1. MgNiCrO(PO4)2 (Pnma): ML-r2SCAN+U compression modulus 104 GPa